According to ML-r²SCAN, the interface between Zr$_2$Ni and c-BN(110) has an energy per unit interface area of 2.58 J/m².
According to ML-r²SCAN, the interface between VNi$_2$Ga and BeTe(110) has an energy per unit interface area of 0.87 J/m².
According to ML-r²SCAN, the interface between Hf$_3$Si$_2$ and β-Ga$_2$O$_3$($\bar{2}$01) has an energy per unit interface area of -2.87 J/m².
At the ML-r²SCAN level, HfPd3 on Si(110) shows an energy per unit interface area of 0.84 J/m².
According to ML-r²SCAN, the interface between Zr and 6H-SiC(000$\bar{1}$) has an energy per unit interface area of -0.79 J/m².
At the ML-r²SCAN level, the interface between Mg and ZnTe(001) shows an energy per unit interface area of -0.42 J/m².
According to ML-r²SCAN, Na on c-BN(110) has an energy per unit interface area of 3.06 J/m².
According to ML-r²SCAN, Rh2Si on 3C-SiC(001) has an energy per unit interface area of 1.39 J/m².
At the ML-r²SCAN level, the interface between Rh and AlN(000$\bar{1}$) shows an energy per unit interface area of 2.28 J/m².
At the ML-r²SCAN level, Ni4B3 on c-BN(110) shows an energy per unit interface area of 3.93 J/m².
According to ML-r²SCAN, the interface between AuSn and InP(100) has an energy per unit interface area of 0.62 J/m².
According to ML-r²SCAN, the interface between Au$_3$Cu and BeTe(001) has an energy per unit interface area of 0.71 J/m².